These calculated values have been blurred a little, so none is exact

4H-silicon carbide (P6₃mc), defect pair of a vanadium dopant on a silicon site and a carbon self-interstitial by approximate HSE06 -> acceptor level (−/0) above E_v 1.5 eV
c-silicon, point defect Ag_Si by approximate HSE06 -> donor level (0/+) above E_v -0.22 eV
m-zirconium oxide, Sr_Zr–Ta_Zr by approximate HSE06 (remark: the host may rearrange around Sr_Zr–Ta_Zr(+1)) -> transition level (−/+) above E_v 1.4 eV
alpha-quartz silicon dioxide (P3₂21), Fᵢ–Fᵢ by approximate HSE06 (remark: the host may rearrange around F_i–F_i(0)) -> transition level (2−/0) above E_v 3.58 eV